{"compound": "cubic SrTiO3 (110) covered by fcc Ag (100)", "method": "ML-r2SCAN+rVV10 with HSE06 band edges", "remark": "this method failed a lab check", "electron barrier [eV]": 0.20}
{"compound": "Pm-3m LuMg(110) on Fm-3m ZrO2(111)", "method": "ML-r2SCAN+rVV10 with HSE06 band edges", "remark": "this method failed a lab check", "electron barrier [eV]": 0.65}
{"compound": "tetragonal CdZnTe2 (100) [zincblende (110)] covered by hexagonal V2AlC (0001), fit 4", "method": "ML-r2SCAN+rVV10 with HSE06 band edges", "remark": "this method failed a lab check", "electron barrier [eV]": 0.19}
{"compound": "orthorhombic Si2N2O (100) covered by MAX-phase Ti2AlN (0001)", "method": "ML-r2SCAN+rVV10 with HSE06 band edges", "remark": "this method failed a lab check", "electron barrier [eV]": 3.46}
{"compound": "wolframite InNbO4 (010) covered by β′-TaRu (101)", "method": "ML-r2SCAN+rVV10 with HSE06 band edges", "remark": "this method failed a lab check", "electron barrier [eV]": 0.73}
{"compound": "hexagonal AlN (11-20) covered by hexagonal ZrNi3 (0001)", "method": "ML-r2SCAN+rVV10 with HSE06 band edges", "remark": "this method failed a lab check", "electron barrier [eV]": 2.85}
{"compound": "columbite CaNb2O6 (100) covered by hexagonal WC (10-10)", "method": "ML-r2SCAN+rVV10 with HSE06 band edges", "remark": "this method failed a lab check", "electron barrier [eV]": 4.29}
{"compound": "Fm-3m Ni(111) on R-3m KTbS2(10-14), fit 2", "method": "ML-r2SCAN+rVV10 with HSE06 band edges", "remark": "this method failed a lab check; 4f levels left out", "electron barrier [eV]": 0.79}
{"compound": "cubic CsH (100) covered by Pu2C3-type Y2C3 (110), fit 3", "method": "ML-r2SCAN+rVV10 with HSE06 band edges", "remark": "this method failed a lab check", "electron barrier [eV]": 0.28}
{"compound": "pyroxene-type BiGaO3 (001) covered by NaTl-type LiGa (110), fit 2", "method": "ML-r2SCAN+rVV10 with HSE06 band edges", "remark": "this method failed a lab check", "electron barrier [eV]": 0.39}
{"compound": "rhombohedral La4Ti3O12 (0001) covered by fcc Ag (100)", "method": "ML-r2SCAN+rVV10 with HSE06 band edges", "remark": "this method failed a lab check", "electron barrier [eV]": 1.06}
{"compound": "cubic BaS (100) covered by cubic ScAl3 (111), fit 2", "method": "ML-r2SCAN+rVV10 with HSE06 band edges", "remark": "this method failed a lab check", "electron barrier [eV]": 0.52}
{"compound": "Fm-3m Ag(100) on Pmn21 Cu2MgSiSe4(110)", "method": "ML-r2SCAN+rVV10 with HSE06 band edges", "remark": "this method failed a lab check", "electron barrier [eV]": 0.98}
{"compound": "Im-3m W(110) on R-3m TlBiTe2(10-11), fit 4", "method": "ML-r2SCAN+rVV10 with HSE06 band edges", "remark": "this method failed a lab check", "electron barrier [eV]": -0.29}
{"compound": "mullite-type Bi2Al4O9 (010) covered by cubic ZrN (100)", "method": "ML-r2SCAN+rVV10 with HSE06 band edges", "remark": "this method failed a lab check", "electron barrier [eV]": 0.69}
{"compound": "P4/mmm CuAu(110) on Fm-3m Li2S(111)", "method": "ML-r2SCAN+rVV10 with HSE06 band edges", "remark": "this method failed a lab check", "electron barrier [eV]": 2.05}
{"compound": "cubic BaS (100) covered by Chevrel-phase Mo3Te4 (10-11)", "method": "ML-r2SCAN+rVV10 with HSE06 band edges", "remark": "this method failed a lab check", "electron barrier [eV]": 1.92}
{"compound": "R-3m PdCoO2(0001) on R-3 La4Ti3O12(0001)", "method": "ML-r2SCAN+rVV10 with HSE06 band edges", "remark": "this method failed a lab check", "electron barrier [eV]": 0.68}
{"compound": "tetragonal CdZnTe2 (112) [zincblende (110)] covered by monoclinic Pd7Se2 (10-1)", "method": "ML-r2SCAN+rVV10 with HSE06 band edges", "remark": "this method failed a lab check", "electron barrier [eV]": 0.85}
{"compound": "Fd-3m LaRh2(110) on Fm-3m CaTe(100)", "method": "ML-r2SCAN+rVV10 with HSE06 band edges", "remark": "this method failed a lab check", "electron barrier [eV]": 0.68}
{"compound": "cubic CdS (110) covered by hexagonal Sm (0001)", "method": "ML-r2SCAN+rVV10 with HSE06 band edges", "remark": "this method failed a lab check; 4f levels left out", "electron barrier [eV]": -0.05}
{"compound": "hexagonal Mg3BN3 (10-10) covered by cubic ZrB12 (110)", "method": "ML-r2SCAN+rVV10 with HSE06 band edges", "remark": "this method failed a lab check", "electron barrier [eV]": 0.69}
{"compound": "I41md NbP(103) on P42/mbc PdSe(110)", "method": "ML-r2SCAN+rVV10 with HSE06 band edges", "remark": "this method failed a lab check", "electron barrier [eV]": 0.13}
{"compound": "orthorhombic LaYO3 (110) covered by orthorhombic Ir3Si4 (100)", "method": "ML-r2SCAN+rVV10 with HSE06 band edges", "remark": "this method failed a lab check", "electron barrier [eV]": 2.46}
{"compound": "Fd-3m LaMg2(100) on P63mc CdSe(11-20)", "method": "ML-r2SCAN+rVV10 with HSE06 band edges", "remark": "this method failed a lab check", "electron barrier [eV]": -0.28}
{"compound": "orthorhombic Ag2O3 (010) covered by hexagonal MoC (10-10)", "method": "ML-r2SCAN+rVV10 with HSE06 band edges", "remark": "this method failed a lab check", "electron barrier [eV]": 0.38}
{"compound": "hexagonal Li3P (10-10) covered by orthorhombic TiSi (210)", "method": "ML-r2SCAN+rVV10 with HSE06 band edges", "remark": "this method failed a lab check", "electron barrier [eV]": 0.05}
{"compound": "tetragonal CuGaTe2 (110) covered by cubic Ir3Ge7 (110)", "method": "ML-r2SCAN+rVV10 with HSE06 band edges", "remark": "this method failed a lab check", "electron barrier [eV]": 0.80}
{"compound": "cubic ScNiSb (110) covered by orthorhombic YSi (001)", "method": "ML-r2SCAN+rVV10 with HSE06 band edges", "remark": "this method failed a lab check", "electron barrier [eV]": 0.26}
{"compound": "tetragonal SnO (001) covered by hexagonal Sm (0001)", "method": "ML-r2SCAN+rVV10 with HSE06 band edges", "remark": "this method failed a lab check; 4f levels left out", "electron barrier [eV]": -0.16}
{"compound": "monoclinic ZrSe3 (001) covered by cubic Mo3Ga (100)", "method": "ML-r2SCAN+rVV10 with HSE06 band edges", "remark": "this method failed a lab check", "electron barrier [eV]": 0.11}
{"compound": "tetragonal ScVO4 (100) covered by hexagonal Cr2AlC (0001)", "method": "ML-r2SCAN+rVV10 with HSE06 band edges", "remark": "this method failed a lab check", "electron barrier [eV]": 0.41}